ML-r2SCAN predicts that orthorhombic ordered Hf2.25Ti0.75Si5 (#63) has an average interband dielectric loss factor ε″ over the 800–2500 nm band of 36.

ML-r2SCAN predicts that Mg2ZrRh2 (Cmmm) has an average interband dielectric loss factor ε″ over the 800–2500 nm band of 36.

ML-r2SCAN predicts that tetragonal ZrTiZnIn (#99) has an average interband dielectric loss factor ε″ over the 800–2500 nm band of 34.

ML-r²SCAN+rVV10 gives orthorhombic Au4Rh (#64) an average interband dielectric loss factor ε″ over the 800–2500 nm band of 47.

ML-r2SCAN gives Sr2Ga7 (R-3m) an average interband dielectric loss factor ε″ over the 800–2500 nm band of 57.

ML-r2SCAN predicts that LaIrO (C2/m) has an average interband dielectric loss factor ε″ over the 800–2500 nm band of 9.

ML-r2SCAN predicts that hexagonal Si3Ag2BPd6Pt3Au3 (#189) has an average interband dielectric loss factor ε″ over the 800–2500 nm band of 38.

ML-r2SCAN gives orthorhombic Ca2MgIn3 (#69) an average interband dielectric loss factor ε″ over the 800–2500 nm band of 32.

ML-r2SCAN predicts that orthorhombic LaMgGa2 (#62) has an average interband dielectric loss factor ε″ over the 800–2500 nm band of 27.

ML-r2SCAN gives rhombohedral Ba3Mg2Ag7 (#166) an average interband dielectric loss factor ε″ over the 800–2500 nm band of 44.

ML-r2SCAN gives rhombohedral Y16Mg8AlIn4Ga3 (#166) an average interband dielectric loss factor ε″ over the 800–2500 nm band of 29.

ML-r2SCAN predicts that tetragonal RhCuGa2 (#123) has an average interband dielectric loss factor ε″ over the 800–2500 nm band of 31.